Q: What does ML-DFT-r2SCAN give for a neutral missing In atom in ordered In0.5Al0.5Zn in I4/mcm (at the In-rich extreme)?
A: The defect formation enthalpy ΔHf is 0.49 eV.

Q: What does ML-DFT-r2SCAN give for KScZr2SbNi in P4mm?
A: The predicted Eg is 0.00 eV.

Task: estimate the ML-DFT-r2SCAN result for a neutral missing O atom in yttrium disilicate in C2/m (at the O-rich extreme).
Answer: defect formation enthalpy ΔHf 6.09 eV

Task: estimate the ML-DFT-r2SCAN result for Fe2Co3Al in P4/mmm.
Answer: resistivity ρ at 300 K 5.1 μΩ-cm

Q: What does ML-DFT-r2SCAN give for ScTa3C4 in C2/m?
A: The resistivity ρ at 300 K is 21.3 μΩ-cm.

Task: estimate the ML-DFT-r2SCAN result for amorphous Y47Zr31La19Hf3 oxide (remark: a learned potential made the glass).
Answer: zero-frequency dielectric constant 21.7

Task: estimate the ML-r²SCAN with HSE06 band edges result for the H interstitial in CAS2 in P-1 (at the chemical potential limit most favorable to the defect) (remark: further charges may be stable).
Answer: formation energy for EF in the middle of the band gap 1.11 eV

Q: What does ML-DFT-r2SCAN give for Cs2Pa2TeSeO12 in R32?
A: The predicted Eg is 2.64 eV.